Predictions of a model fitted to DFT for materials that may not exist:

1. Ca3Ta2CuNi7P2 in Cmmm: ML-DFT-r2SCAN spectral reflectance R(λ) at 633 nm 54 %
2. ScIrNiIn in F-43m: ML-DFT-r2SCAN spectral reflectance R(λ) at 633 nm 47 %